Predictions of a model fitted to DFT for real and hypothetical materials (not calculations)

## graphite/SnO monolayer contact
ML-r2SCAN+rVV10 with HSE06 band edges results
remark: this method failed a lab check
E_c − E_F at the interface: 2.38 eV

## CuLa3GeSe7 in P63, hexagonal, Sn substituting for Se (Sn(Se))
ML-DD-RSH-CAM results
remark: further charges may be stable
ε(0/1+) − E_v: 1.29 eV

## C6H6AcNO8S in P-1, triclinic
ML-HSE06 results
predicted E_gap: 4.35 eV

## Sc5P4 in P21/m
ML-LDA results
shear elastic modulus: 58 GPa

## Ca5Se4O in Immm, orthorhombic
ML-r2SCAN+rVV10 results
remark: without LO-TO splitting
highest Γ-point phonon frequency: 355 cm⁻¹

## Ta3In7O18 in P1, triclinic, neutral O vacancy defect (Vac(O)), μ_O at the O-rich limit
ML-r2SCAN results
E_form: 3.88 eV

## amorphous Si56Cr20Zr17Al7 oxide
ML-r2SCAN+rVV10 results
remark: a learned potential made the glass
gravimetric density: 3.11 g/cm^3

## amorphous Si0.9Ca0.1O1.9 on monolayer WS2
ML-r2SCAN with hybrid band edges results
remark: a learned potential made the glass; this method failed a lab check
barrier height for electrons going from WS2 to Si0.9Ca0.1O1.9: 2.58 eV

## amorphous Y38Ti34Si28 oxide
an ML model of a learned potential results
specific mass: 4.14 g/cm^3

## α-Ge3N4, Si substituting for N (Si(N))
ML-HSE06 results
remark: further charges may be stable
ε(0/1+) − E_v: 2.36 eV

## ScCuCdTe2Se in Cmcm, orthorhombic, Nd substituting for Cd (Nd(Cd))
ML-r2SCAN+rVV10 with HSE06 band edges results
remark: further charges may be stable; 4f levels left out
acceptor ionization energy (1-/0): 1.09 eV

## Ga2Cu2Tb in P4/nmm, tetragonal
ML-r2SCAN results
formation energy: -0.49 eV atom⁻¹

## ZnCaS2 in Pmn21, orthorhombic
ML-r2SCAN results
bulk elastic modulus: 60 GPa

## CaPb2SnCl8 in P2/m
ML-r2SCAN+rVV10 results
hole effective mass m_h*: 0.90 m_e

## PbHf0.25Ti0.75O3/KTaO3 on NaTaO3(001)
an ML model of a dielectric-dependent hybrid + spin-orbit coupling results
remark: this method failed a lab check
barrier height for electrons going from PbHf0.25Ti0.75O3 to KTaO3: 0.15 eV

## HfSi(001) [Pnma] covered by Al(100) [Fm-3m]
ML-r2SCAN+rVV10 results
remark: this method failed a lab check
work per unit area to separate the interface into two free surfaces: 2.40 J m⁻²

## W12Zn11PbO48 in C2, monoclinic, neutral Zn vacancy defect (Vac(Zn)), μ_Zn at the Zn-rich limit
ML-r2SCAN results
E_form: 4.38 eV

## Pd2P2S6 in C2/m, (110) surface, from the bulk band edges
ML-r2SCAN+rVV10 results
ionization potential (IP): 6.03 eV

## Tl(0001) on Mo-ended Mo2B(001) (CuAl2 structure)
ML-r2SCAN+rVV10 results
remark: this method failed a lab check
reversible work per unit area to separate the interface into two free surfaces: 2.30 J m⁻²

## amorphous Zn15Al6Si27B52
ML-r2SCAN results
remark: a learned potential made the glass
E_form: 0.16 eV atom⁻¹

## SnLi2SiS4 in Cm, monoclinic, Sn vacancy defect (Vac(Sn)), under the most favorable growth conditions for the defect
ML-r2SCAN+rVV10 with HSE06 band edges results
remark: further charges may be stable
defect formation enthalpy with the Fermi energy at midgap: 0.68 eV

## Al3LiNaSbTe4(10-1) surface in Pm, monoclinic
an ML model of the study of adsorption in HSE06 (starting from r2SCAN's structures) results
ΔE_ads(HCOO) at the HSE06 level: -1.76 eV

## B7H4BrN in P21/c, monoclinic
ML-r2SCAN+rVV10 results
formation energy: -0.19 eV atom⁻¹

## NiCrO6Se in P21, monoclinic
ML-r2SCAN+U+rVV10 results
formation energy: -1.26 eV atom⁻¹

## Sc6Ge2AsS3 in P6/mmm, hexagonal
ML-r2SCAN results
shear elastic modulus: 61 GPa

## Bi2Se3(0001) [R-3m] covered by MgF2(100) [P42/mnm]
ML-r2SCAN+rVV10 results
remark: this method failed a lab check
work per unit area to separate the interface into two free surfaces: 0.17 J m⁻²

## Si3N4 in P31c, Al on Si's site
ML-HSE06 results
remark: further charges may be stable
acceptor ionization energy (1-/0): 0.66 eV

## GaMg2AsN4 in Pmn21, orthorhombic, N vacancy defect (Vac(N))
ML-DD-RSH-CAM results
remark: further charges may be stable
acceptor ionization energy (1-/0): 3.34 eV

## Al(111)/SnS monolayer contact
ML-r2SCAN+rVV10 with HSE06 band edges results
remark: this method failed a lab check
E_c − E_F at the interface: 0.84 eV

## In2AgY6 in P42/mnm, tetragonal
ML-r2SCAN results
bare plasma frequency ω_pl: 1.69 eV

## amorphous Si63Al31Sb6 oxide
ML-r2SCAN+rVV10 results
remark: a learned potential made the glass
E_form: -2.91 eV atom⁻¹

## amorphous As24Ge27S26Se23
ML-r2SCAN+rVV10 results
remark: a learned potential made the glass
gravimetric density: 3.93 g/cm^3